| crystal | space group | case | method | remark | result |
|---|---|---|---|---|---|
| LuO2H2Cl (1 1 1) | Pnma, No. 62 | - | ML-r2SCAN | - | VBM depth below vacuum 6.77 eV |
| BiMn2Rb4Sb | Amm2, No. 38 | - | ML-r2SCAN+rVV10 | - | CBM effective mass 0.45 m_0 |
| crystalline HfTiN2 gate on amorphous SiO2 | - | - | ML-r2SCAN | a learned potential made the glass; this method failed a lab check | effective metal work function 3.30 eV |
| Ge2TeS6 | P21 | N on Te's site, in the growth that favours it most | ML-r2SCAN+rVV10 with HSE06 band edges | further charges may be stable | defect formation energy E^f for a mid-gap Fermi level 2.48 eV |
| ZrSi | Cmcm, No. 63 | neutral Zr-site vacancy, Zr-rich | ML-r2SCAN | - | defect formation energy 3.97 eV |
| Cd2K3Cl7 | Fmmm, No. 69 | - | ML-r2SCAN+rVV10 | - | effective mass of a hole (m*h) 2.03 m_0 |
| NbLuO4 | P2/c, No. 13 | Lu and Nb on each other's sites, charge: 0 | ML-r2SCAN | - | formation energy of a close antisite pair 2.07 eV |
| Ge0.33Zn0.32W0.21In0.14Ox glass | - | - | ML-r2SCAN+rVV10 | a learned potential made the glass | energy of formation ΔEf -1.85 eV per atom |
| SrB2O4 | P4_2/nmc, No. 137 | B-on-Sr antisite | ML-r2SCAN with HSE06 band edges | further charges may be stable | (1-/0) acceptor level above the valence band 4.91 eV |
| Ca4ScS5 | I4/mmm | - | ML-r2SCAN | - | B0 69 GPa |
| InZn2Tl3Zr12Na6 | Amm2, No. 38 | - | ML-r2SCAN | - | plasma frequency 1.91 eV |
| MnSi2Ni5Pd6 | Immm, No. 71 | - | ML-r2SCAN | - | formation energy -0.31 eV per atom |
| NaK3As2O7 | C222_1, No. 20 | - | ML-r2SCAN | - | formation energy -1.85 eV per atom |
| ZnRuY2 | Fm-3m, No. 225 | - | ML-r2SCAN | - | estimated electronic band gap 0.00 eV |
| ZrScSrN3 | I4mm, No. 107 | - | ML-r2SCAN | - | formation energy -1.73 eV per atom |
| V2BeMgSiO7 | Cc, No. 9 | - | ML-r2SCAN+U | without LO-TO splitting | maximum zone-center phonon frequency (no LO-TO splitting) 956 cm⁻¹ |
| hexagonal NbB2(10-11)/cubic CsPbCl3(100) contact | - | - | ML-r2SCAN+rVV10 with HSE06 band edges | this method failed a lab check | Schottky barrier height for electrons 0.53 eV |
| ordered Cd0.5Hg0.5Te0.5Se0.5S3 | Pnma, No. 62 | - | ML-r2SCAN | - | rigidity modulus 10.9 GPa |
| Ag3Ta gate on amorphous HfSiO4 | - | - | ML-r2SCAN | a learned potential made the glass; this method failed a lab check | effective metal work function 4.09 eV |
| C26H30F8O6S2 | P-1 | - | ML-r2SCAN+rVV10 | - | CBM effective mass 8.2 m_0 |
| orthorhombic Mo2C(010)/hexagonal Ta4AlC3(0001) stack | - | - | ML-r2SCAN+rVV10 | this method failed a lab check | work per unit area to separate the interface into two free surfaces 5.03 J m-2 |
| film of amorphous Zr0.8Ba0.2O1.8 on 4H-SiC | - | - | ML-r2SCAN with hybrid band edges | a learned potential made the glass; this method failed a lab check | barrier height for electrons going from the semiconductor to the insulator 0.40 eV |
| Ga3Pt2La | Cmcm, No. 63 | - | ML-r2SCAN | - | formation energy -0.92 eV per atom |
| 1L-Bi2Se3 supported on ZrSiS | - | - | ML-r2SCAN+rVV10 with HSE06 band edges | this method failed a lab check | Schottky barrier height for electrons -0.51 eV |